# Approximate values from a learned model for materials that may not exist (not simulated directly)

- Ba₄H₂O₃ in P2₁2₁2₁, orthorhombic: ML-r²SCAN+rVV10 vibrational free energy at 200 K 27.8 meV atom⁻¹
- ordered Y₂Te₂.₅S₀.₅ in Cm, monoclinic: ML-r²SCAN+rVV10 vibrational free energy at 200 K -11.0 meV atom⁻¹
- Sn2O3F2 in P-1: ML-r2SCAN meta-GGA vibrational free energy at 200 K 53.5 meV atom⁻¹
- C₆CoN₆Sc in P6₃/mmc, hexagonal: ML-r2SCAN meta-GGA vibrational free energy at 200 K 101.2 meV atom⁻¹
- B20 manganese monogermanide: ML-r2SCAN meta-GGA vibrational free energy at 200 K 8.6 meV atom⁻¹
- CaZrHf2O7 in C2: ML-r2SCAN meta-GGA vibrational free energy at 200 K 50.4 meV atom⁻¹
- Ag₄Cr₅Cu₆S₅Se₉Te₆ in Cm, monoclinic: ML-r2SCAN meta-GGA vibrational free energy at 200 K -0.3 meV atom⁻¹
- Cs₅OSb in Immm, orthorhombic: ML-r²SCAN+rVV10 vibrational free energy at 200 K -40.0 meV atom⁻¹